Estimates, from a fitted model

# ML-estimated formation enthalpy per atom [eV/atom]; ML-estimated Debye temperature [K]; ML-estimated bulk modulus [gigapascals]; ML-estimated volume per atom V₀ [Å³]
ZnGa4Se5S5 is -0.69 251 37.6 23
YbEr3Si12Co2Ge4 is -0.46 407 106 17.0
Tb2Ru2O7 is -2.50 475 197 12.0
Ag2Sn is -0.03 190 81 19.4
Cu0.95Co0.05AsO5.5H4 is -1.14 387 41.5 9.8
Fm-3m LiBr0.45Cl0.55 is -1.98 317 30.7 19.0
EuI is -1.56 140 21.2 39
SiTe2O6 is -1.76 332 40.0 13.9
Cs2SiSe3 is -1.22 122 14.0 37
Pm-3m HfAl0.5Zn2.5 is -0.35 325 106 16.3
ClF is -0.50 167 7.7 20
Ca0.8Ba1.012H2.618Br is -1.20 276 33.3 19.2
TeH8O8 is -0.99 349 23.8 8.9
Pnma Ga2GeO4F2 is -2.40 536 130 10.8
Rb2TiF6 is -3.44 251 24.2 16.4
Zr2N is -1.41 417 164 16.0